Estimated by a model fitted to DFT

Compound & Theory & Remark & Result \\
\hline
Nb (110) deposited on Y-terminated YB$_{2}$ (0001) & ML-r2SCAN+rVV10 & this method has passed no lab check, and failed one on pairs that react & reversible work per unit area to separate the interface into two free surfaces 2.61 J/m2 \\
Pt$_{2}$Ge (10$\bar{1}$0)/Ti$_{6}$O (10$\bar{1}$0) & ML-r2SCAN+rVV10 & - & work per unit area to separate the interface into two free surfaces 5.17 J/m2 \\
Pnma TiSi(110) on Fm-3m Pb(100) & ML-r2SCAN+rVV10 & - & work per unit area to separate the interface into two free surfaces 1.35 J/m2 \\
Ta$_{3}$AlC$_{2}$ (0001)/AlAs (111)B & ML-r2SCAN+rVV10 & this method failed a lab check: work of separation & work per unit area to separate the interface into two free surfaces 3.48 J/m2 \\